Calculated results with some random noise added

We ran approximate HSE on Al on C's site next to O on C's site in C [Fd-3m] and found that its association energy (> 0 is attractive) for Fermi energy at the conduction band edge is 2.97 eV. When the C–Ti complex (C_O–Ti_Hf) in m-hafnium oxide is calculated with approximate HSE (remark: some electrons of C_O–Ti_Hf(-3) may be the host's own), the E(3−/2−) - E_VBM is 4.77 eV. We ran approximate HSE on the Al–Al complex (Al_Y–Al_Y) in cubic yttrium oxide [#206] (remark: the host may rearrange around Al_Y–Al_Y(+2)) and found that its association energy (> 0 is attractive) for Al_Y^{1+} + Al_Y^{1+} ⇌ (Al_Y–Al_Y)^{2+} is 0.45 eV. When the Mg–S complex (Mg_Al–S_N) in aluminum nitride (AlN) is calculated with approximate HSE, the association energy (> 0 is attractive) for neutral defects is 5.74 eV. We ran approximate HSE on Zn on Ga's site next to a vacancy of Ga in InGaZnO4 [P2/m] (an ordered alloy) (remark: Zn_Ga–v_Ga(-4) may not be converged) and found that its E(4−/3−) - E_VBM is 2.31 eV. We ran approximate r²SCAN on the S–vacancy pair moving on the N sublattice in hexagonal boron nitride (charge state +2) (remark: The guest and the vacancy have formal charges of one sign, so they may repel, and be kept together only by the definition; At the highest saddle the closed shell isn't the lowest electronic state) and found that its 3D migration barrier is 5.19 eV. We ran approximate HSE on S_i diffusion in garnet YAG (charge state -2) (remark: r2SCAN's barrier changed by +0.52 eV from the smaller supercell to the larger, so it may not be converged in the cell's size; In r2SCAN a form with the displaced host atom further from the guest, or the host further rearranged, lies up to 0.4 eV below the lowest compact form) and found that its E_mig along [1 -1 -1] is 2.66 eV. When W migration by the interstitial mechanism in GaSb [F-43m] (zinc-blende, charge 0) is calculated with approximate HSE (remark: At the highest saddle the closed shell isn't the lowest electronic state; If the spin changes on the way, to 2 unpaired electrons, the barrier in r2SCAN in the smaller cell could be as low as 1.24 eV; In r2SCAN, in the smaller cell, this record's own spin lies at only 1.50 eV at the highest saddle of the path with 2 unpaired electrons; If the spin changes on the way, to 4 unpaired electrons, the barrier in HSE06 could be as low as 1.10 eV), the 3D migration barrier is 2.44 eV. When the Au–C complex (Au_Si–C_i) in silicon (Si) is calculated with approximate HSE (remark: Au_Si–C_i(-1) can rearrange into a lower defect; Au_Si–C_i can rearrange into a lower defect), the E(2−/1−) - E_VBM is 1.53 eV. When the Li–vacancy complex (Li_Ga–V_O) in beta-gallium oxide is calculated with approximate HSE, the E_CBM - E(0/1+) is 3.07 eV. When the As–In complex (As_Ga–In_Ga) in gallium arsenide (GaAs) is calculated with approximate HSE, the E(0/1+) - E_VBM is 0.72 eV. We ran approximate HSE on the Mg–N complex (Mg_Al–N_O) in rhombohedral lanthanum aluminate and found that its association energy (> 0 is attractive) for Fermi energy at mid-gap is -0.87 eV. We ran approximate HSE on the As–S complex (As_Si–S_C) in 4H-silicon carbide and found that its association energy (> 0 is attractive) for As_Si^{1+} + S_C^{1+} ⇌ (As_Si–S_C)^{2+} is -0.5 eV. When the Mo–O complex (Mo_In–O_i) in bixbyite indium oxide [#206] is calculated with approximate HSE, the association energy (> 0 is attractive) for Fermi energy at the conduction band edge is 2.32 eV. We ran approximate HSE on As on Si's site next to interstitial O in alpha-quartz SiO2 [P3221] and found that its association energy (> 0 is attractive) for As_Si^{1+} + O_i^{1-} ⇌ (As_Si–O_i)^{0} is 1.59 eV. When S_i diffusion in hexagonal lanthanum oxide (charge state -2) is calculated with approximate r²SCAN (remark: In r2SCAN a form with the displaced host atom further from the guest, or the host further rearranged, lies up to 1.2 eV below the lowest compact form; The lowest form's or the saddle's largest moves, in the smaller cell and then in HSE06, add up to over 0.8 Å, so HSE06's value is less sure), the migration energy for two-dimensional diffusion in the (0 0 1) plane is 1.12 eV.